A fitted model's guesses for possibly hypothetical materials (not calculations).

[ML-r2SCAN meta-GGA] Sr6CdGe(BO3)6 (R-3): isotope-pure κ_ph at T = 300 K, averaged over directions (BTE, r2SCAN) = 2.11 W/mK
[ML-HSE06 + SOC] junction between In0.25Al0.75P and Al0.8125Ga0.1875As0.125P0.875, strained to Al0.5Ga0.5P (001) (remark: this method failed a lab check): band offset CBM(Al0.8125Ga0.1875As0.125P0.875) − CBM(In0.25Al0.75P) = 0.03 eV
[ML-r2SCAN meta-GGA] MgGa2GeP4 (I-42m), (0 0 1) slab: r²SCAN ΔE_ads(F) = -0.91 eV
[ML-r2SCAN+rVV10] amorphous P14Se75Te11 (remark: a learned potential made the glass): elastic modulus (E) = 14.0 GPa
[ML-r2SCAN meta-GGA] Co2VGe (Fm-3m), (110) surface: specific surface energy = 1.99 J/m2
[ML-r2SCAN meta-GGA] amorphous Zr0.92Ti0.08O2 (remark: a learned potential made the glass): static dielectric constant = 24.4
[ML-r2SCAN meta-GGA] YSbO4 (C2/c), temperature: 300: isotope-pure κ_ph at T = 300 K, averaged over directions (BTE, r2SCAN) = 7.2 W/mK
[ML-r2SCAN+rVV10, without spin-orbit coupling, averaged at 300 K, over all directions] As2TeSe2 (C2/m): average hole effective mass = 0.52 m₀
[an ML model of the study of adsorption in HSE06 (starting from r2SCAN+rVV10's structures)] BiSbSe3 (P21/m), (0 0 1) slab: H adsorption energy (HSE06) = 1.10 eV
[ML-r2SCAN meta-GGA] V(PO3)(O2) (Cc): r2SCAN high-frequency relative permittivity = 4.14
[ML-r2SCAN+U] Na5MnOF5 (R3m): estimated band gap = 2.06 eV
[ML-HSE06 + SOC] junction between In0.875Ga0.125P and In0.6875Al0.3125As0.5P0.5, strained to AlAs0.75Sb0.25 (001) (remark: this method failed a lab check): band offset CBM(In0.6875Al0.3125As0.5P0.5) − CBM(In0.875Ga0.125P) = 0.18 eV
[ML-HSE06 hybrid DFT] Cs3Si5Te3As9 (Cmce), Cs vacancy (remark: further charges may be stable): trap level E_t − E_v (0/-1) = 0.13 eV
[ML-r2SCAN+rVV10] amorphous B0.75Mg0.16Al0.09O1.42 (remark: a learned potential made the glass): formation energy E_f = -2.66 eV/atom
[ML-r2SCAN+U] CsCoO3 (R-3): electron effective mass m* = 12.0 m₀
[ML-r2SCAN meta-GGA] strontium acetylide (I4/mmm): modulus of elasticity in shear = 20.8 GPa
[ML-r2SCAN meta-GGA] TiVTc2 (Fm-3m), (1 0 0) slab: work function = 3.73 eV
[ML-r2SCAN+rVV10] amorphous Sn0.59Al0.3Ga0.11O1.795 (remark: a learned potential made the glass): gravimetric density = 5.70 g/cm^3
[ML-HSE06 hybrid DFT] magnesium dititanate (Cmcm), (1 3 0) slab, from the bulk band edges: E_vac − E_VBM = 7.92 eV
[ML-r2SCAN meta-GGA] Re3Tl on amorphous HfO2 (remark: a learned potential made the glass; this method failed a lab check): effective work function = 4.21 eV
[ML-r2SCAN meta-GGA] Ca12HfNi3Sn3 (C2/c): enthalpy of formation = -0.33 eV/atom
[ML-r2SCAN meta-GGA] KVO2 (C2/m): bulk modulus = 108 GPa
[ML-r2SCAN meta-GGA] BaSr2Zn (I4/mmm): enthalpy of formation = -0.10 eV/atom
[ML-r2SCAN meta-GGA] Zr3Al/amorphous hafnium oxide stack (remark: a learned potential made the glass; this method failed a lab check): effective work function = 3.50 eV
[ML-r2SCAN+rVV10] amorphous Ge0.62As0.22Se0.16 (remark: a learned potential made the glass): elastic modulus (E) = 55 GPa
[ML-r2SCAN and HSE06] Ag2FeInS4 (Pc): clamped-ion dielectric permittivity ε(∞) = 6.68
[ML-r2SCAN meta-GGA] amorphous W0.25Ba0.12Ge0.3Se0.33 (remark: a learned potential made the glass): static dielectric constant = 17.1
[ML-r2SCAN with HSE06 band edges] Ru2Ge3 (Pbcn), point defect As_Ge, under the most favorable growth conditions for the defect (remark: further charges may be stable): ΔH_f (E_F = E_VBM + E_g/2) = 0.47 eV
[an ML model of the study of adsorption in HSE06 (starting from r2SCAN's structures)] Y3SbSe3 (P21/m), (1 0 0) slab: S adsorption energy (HSE06) = -0.48 eV
[ML-HSE06 with spin-orbit coupling where it matters, over all directions] Sr6Si2O9Te (Fm-3m): electron effective mass m* = 0.40 m₀
[ML-r2SCAN+rVV10] lanthanum nitride (100) [Fm-3m] on a germanium (110) [Fd-3m] substrate (remark: this method failed a lab check): ideal work of separation = 1.18 J/m2
[ML-r2SCAN+rVV10] amorphous Sn0.94Ba0.06O1.94 (remark: a learned potential made the glass): formation energy E_f = -1.79 eV/atom